Crystal	Method	Remark	Density [g/cm³]
amorphous Si79B21 oxynitride with 66% N	ML-r²SCAN+rVV10	a learned potential made the glass	2.70
amorphous Mo59Hf41 oxynitride with 34% N	ML-r²SCAN+rVV10	a learned potential made the glass	7.28
Sn₁₅Ta₁₀Se₃₂S₄₃ glass	ML-r²SCAN+rVV10	a learned potential made the glass	4.42
Si₀.₆₁Al₀.₂₂Ga₀.₁₇O₁.₂₆₈N₀.₃₅₈ glass	ML-r²SCAN+rVV10	a learned potential made the glass	3.00
amorphous Si58Mg26N16 oxynitride with 45% N	ML-r²SCAN+rVV10	a learned potential made the glass	3.08
75.4Al₂O₃–12.3GeO₂–12.3CaO glass (mol%)	ML-r²SCAN+rVV10	a learned potential made the glass	3.29
Ge₁₅Te₆₆Se₁₉ glass	ML-r²SCAN+rVV10	a learned potential made the glass	5.26
87HfO₂–13Al₂O₃ glass (mol%)	ML-r²SCAN+rVV10	a learned potential made the glass	8.42